Predictions of a model fitted to DFT for real and hypothetical materials

compound, symmetry, functional, valence-band separation E_v1 − E_v2 [eV]
AcAt2F, R3m, ML-r2SCAN+rVV10, 0.002
orthorhombic Au1 S3 Sr1 Y1, "Cmcm, no. 63", ML-DFT (r2SCAN), 0.014
Sb2Se5, Pbam, ML-DFT (r2SCAN), 0.003
LaSbSe2, Pmc21, ML-r2SCAN+rVV10, 0.143
tetragonal B1 F1 Mg1 O3 Zn1, "P4₁, no. 76", ML-DFT (r2SCAN), 0.004
orthorhombic Al1 Cs1 Se2, "Pna2₁, no. 33", ML-DFT (r2SCAN), 0.004
CaZn5Cd3O9, C2, ML-DFT (r2SCAN), 0.007
Na4Ba3As4, Immm, ML-r2SCAN+rVV10, 0.148
monoclinic As3 Ge2 Mg2 P1, "C2, no. 5", ML-DFT (r2SCAN), 0.188
triclinic O19 Sr1 Ti8 Zn2, "P1, no. 1", ML-DFT (r2SCAN), 0.023
TiTaSbO6, P-1, ML-DFT (r2SCAN), 0.348
triclinic C₄H₈N₂O₂S, "P1̄, no. 2", ML-r2SCAN+rVV10, 0.072
orthorhombic Cl1 Co1 Se1, "Pmmn, no. 59", ML-r2SCAN+rVV10, 0.247
monoclinic Br1 Cl2 H3 O3 Sr3, "P2₁/m, no. 11", ML-r2SCAN+rVV10, 0.000
monoclinic Be1 Mg1 N4 Si2, "Pc, no. 7", ML-r2SCAN+rVV10, 0.029
trigonal Cl6 Pb1 Rh1 Tl1, "P3̄1c, no. 163", ML-r2SCAN+rVV10, 0.004
orthorhombic strontium metaborate (SrB₂O₄), "Imma, no. 74", ML-DFT (r2SCAN), 0.116
tetragonal Br5 Mn1 Tl3, "I4/mcm, no. 140", ML-r2SCAN+rVV10, 0.007
rhombohedral Bi1 Cl6 K1 Na2, "R3, no. 146", ML-r2SCAN+rVV10, 0.559
orthorhombic Bi1 Mn9 Pr3 Se21 Si3, "Cmc2₁, no. 36", ML-r2SCAN+rVV10, 0.004
AgRhSnS4, P21212, ML-DFT (r2SCAN), 0.002
triclinic Ge3 O16 Sr8 Ti1, "P1̄, no. 2", ML-DFT (r2SCAN), 0.006
orthorhombic Ba2 Mo1 O5, "Pnma, no. 62", ML-DFT (r2SCAN), 0.000
orthorhombic Cs2 Ni3 O14 P4, "Cmc2₁, no. 36", ML-DFT (r2SCAN), 0.003